Machine-learning estimates, not calculations

estimated HSE06 predicts that the Sn_Mo substitutional defect and one F atom in place of a host S atom on neighbouring sites in bulk 2H-MoS2 has a binding energy in the neutral charge state of 1.48 eV.